# Estimates from a network trained on simulations

ML-r2SCAN with HSE06's shift predicts that glassy hafnium lanthanum oxynitride (La/(Hf+La) = 0.19, N/(N+O) = 0.13) (remark: a learned potential made the glass; this method failed a lab check) has a predicted Tauc gap of 4.17 eV.
ML-r2SCAN with HSE06's shift gives glassy La$_{0.49}$Hf$_{0.46}$Si$_{0.05}$O$_{1.755}$ (remark: a learned potential made the glass; this method failed a lab check) a predicted Tauc gap of 5.47 eV.
ML-r2SCAN with HSE06's shift gives glassy Ga$_{0.14}$Lu$_{0.1}$Te$_{0.49}$Se$_{0.27}$ (remark: a learned potential made the glass; this method failed a lab check) a predicted Tauc gap of 0.88 eV.
ML-r2SCAN with HSE06's shift gives amorphous Sb4Ge52Te44 (remark: a learned potential made the glass; this method failed a lab check) a predicted Tauc gap of 0.33 eV.
ML-r2SCAN with HSE06's shift predicts that glassy As$_{0.24}$Sb$_{0.14}$Se$_{0.62}$ (remark: a learned potential made the glass; this method failed a lab check) has a predicted Tauc gap of 1.47 eV.
ML-r2SCAN with HSE06's shift predicts that amorphous Al50Zr29Ge15Si6 oxynitride with 46% N (remark: a learned potential made the glass; this method failed a lab check) has a predicted Tauc gap of 3.71 eV.
ML-r2SCAN with HSE06's shift predicts that glassy La$_{0.43}$Ta$_{0.31}$Ti$_{0.2}$W$_{0.06}$O$_2$ (remark: a learned potential made the glass; this method failed a lab check) has a predicted Tauc gap of 4.54 eV.
ML-r2SCAN with HSE06's shift predicts that amorphous Hf60Si29Al11 oxide (remark: a learned potential made the glass; this method failed a lab check) has a predicted Tauc gap of 5.80 eV.